Learned estimates of DFT results (not simulated directly):

With ML-r2SCAN+rVV10, we obtain for AgInSe₂ in Pmn2₁ a vibrational Helmholtz free energy at 100 K of 11 meV/atom. With ML-r²SCAN, we obtain for Y₈As₃SiO₄ in R-3m a universal anisotropy index A^U of 0.3. With ML-r²SCAN, we obtain for LaMg₂Au₄In in R-3m a reflectance at a wavelength of 550 nm of 64 %. With ML-r²SCAN, we obtain for Pt14InTe in P4/mmm an interband contribution to ε_2 at 2 eV of 24.